Machine-learning estimates, not calculations

formula	functional	remark	work of separation (WoS) [J/m^2]
P6/mmm HfB2(11-20)/Pnma TaVO5(101) interface	ML-r²SCAN+rVV10	this method failed a lab check: work of separation	1.79